Within ML-r2SCAN+rVV10, P4/mmm FePt(001) on P6/mmm LaCu2(0001) is found to have a ΔΦ (film relative to the substrate) of 0.73 eV. the YH2(111)/LaZn(110) interface was studied in ML-r2SCAN+rVV10, where its ΔΦ (film relative to the substrate) equals -0.30 eV. Pm-3m NbIr3(110) on Pm-3m Ni3Ge(100) was studied in ML-r2SCAN+rVV10, where its ΔΦ (film relative to the substrate) equals -0.43 eV. Within ML-r2SCAN+rVV10, the Sn(101)/CuAl(001) interface is found to have a ΔΦ (film relative to the substrate) of -0.16 eV. Within ML-r2SCAN+rVV10, the ThSe(100)/PtSi(101) interface is found to have a ΔΦ (film relative to the substrate) of -2.48 eV. the LaBi(100)/Ni3Se2(10-11) interface was studied in ML-r2SCAN+rVV10, where its ΔΦ (film relative to the substrate) equals -0.82 eV. Pnma PtSi(101) on P21/m Ta2Se3(10-1) was studied in ML-r2SCAN+rVV10, where its ΔΦ (film relative to the substrate) equals 0.52 eV. the LaMg(110)/ZrSi(001) interface was studied in ML-r2SCAN+rVV10, where its ΔΦ (film relative to the substrate) equals -0.27 eV. the Mo2GaC(0001)/TiAl(110) interface was studied in ML-r2SCAN+rVV10, where its ΔΦ (film relative to the substrate) equals 0.55 eV. the LaSe(100)/YPt2(100) interface was studied in ML-r2SCAN+rVV10, where its ΔΦ (film relative to the substrate) equals -2.10 eV. the Sb2Te(0001)/MoP(10-11) interface, fit 4 was studied in ML-r2SCAN+rVV10, where its ΔΦ (film relative to the substrate) equals -0.01 eV. Within ML-r2SCAN+rVV10, the PdTe(10-10)/V3Sb(110) interface is found to have a ΔΦ (film relative to the substrate) of 1.11 eV. the Co2B(211)/LaPt2(111) interface was studied in ML-r2SCAN+rVV10, where its ΔΦ (film relative to the substrate) equals 1.50 eV. the NdHg(100)/MgAg(100) interface was studied in ML-r2SCAN+rVV10, where its ΔΦ (film relative to the substrate) equals -0.93 eV. Fm-3m Cu(111) on Pm-3m Fe4N(110) was studied in ML-r2SCAN+rVV10, where its ΔΦ (film relative to the substrate) equals 0.95 eV. the MgCu2(100)/TiH2(101) interface was studied in ML-r2SCAN+rVV10, where its ΔΦ (film relative to the substrate) equals 0.14 eV.